Surrogate-model predictions

surrogate HSE06 gives Ta on Al's site next to W on Al's site in α-Al2O3 an energy released by the reaction Ta_Al(+2) + W_Al(+3) → Ta_Al–W_Al(+5) of -2.22 eV.
surrogate HSE06 gives an extra F atom between lattice sites immediately neighbouring the As_Hf substitutional defect in monoclinic HfO2 (space group P21/c) (remark: shallow levels aren't counted) a transition level above valence band (-2/-4) of 5.05 eV.
ML-predicted HSE06 gives Ga in place of one Si atom paired with a Te_Si substitution in 4H-SiC (remark: shallow levels aren't counted) a E(0/-1) − E_VBM of 2.72 eV.
estimated HSE06 gives the Bi_Si-Li_i complex in diamond cubic Si (space group Fd-3m) a binding energy with pair and constituents neutral of 0.18 eV.
surrogate HSE06 predicts that a S_O substitution beside fluorine replacing an oxygen atom in α-quartz SiO2 (remark: shallow levels aren't counted) has a thermodynamic +2/+1 level above the valence band of 0.49 eV.
ML-estimated HSE06 gives a nearest-neighbor pair of tin in place of one germanium atom and gold on the germanium site in SiGe, ordered as zinc blende (the real alloy is random) a binding energy (positive if they attract) (Au_Ge(-1) + Sn_Ge(0) → Au_Ge–Sn_Ge(-1)) of 0.15 eV.
estimated HSE06 predicts that Se at a P site paired with substitutional Ta on the In sublattice in zinc-blende InP has a binding energy (positive if they attract) (Se_P(+1) + Ta_In(0) → Se_P–Ta_In(+1)) of 0.3 eV.
ML-HSE06 gives a Ge_Zn substitution next to a Sn atom occupying a Zn site in wurtzite ZnO (space group P63mc) a binding energy of the complex formed via Ge_Zn(0) + Sn_Zn(+1) → Ge_Zn–Sn_Zn(+1) of 0.26 eV.
surrogate hybrid DFT (HSE06) predicts that the vanadium interstitial paired with a substitutional Te impurity in germanium has a binding energy (positive if they attract) (Te_Ge(+2) + vanadium_i(0) → Te_Ge–vanadium_i(+2)) of 0.27 eV.
surrogate HSE06 gives the F_N-N_i complex in wurtzite GaN (space group P63mc) a fixed-charge binding energy for F_N(0) + N_i(-1) → F_N–N_i(-1) of 2.24 eV.
estimated HSE06 predicts that a complex of a Na interstitial and a vanadium interstitial in beta-Si3N4 (space group P63/m, #176) has a binding energy for Na_i^1+ + vanadium_i^2+ -> (Na_i–vanadium_i)^3+ (positive means attraction) of -1.03 eV.
surrogate HSE06 predicts that Cd on Al's site next to interstitial Be in wurtzite AlN (remark: shallow levels aren't counted) has an energy of the +1/-1 transition below the conduction band bottom of 1.14 eV.
estimated r2SCAN gives interstitial P diffusion in HfZrO4 (space group Pc) (ordered ferroelectric, charge +1) an activation energy for migration of 1.05 eV.
estimated HSE06 predicts that interstitial Ni atoms [+2] in zinc-blende GaSb has a long-range migration barrier of 0.63 eV.
ML-r2SCAN predicts that the -6 state of the Be_Zr–V_Zr complex in monoclinic ZrO2 has a migration barrier of 1.86 eV.
surrogate HSE06 predicts that the 1NN complex of one Fe atom in place of a host Ga atom with Ti at a site normally held by Ga in β-Ga2O3 has a complex binding energy with E_F at mid-gap of 0.05 eV.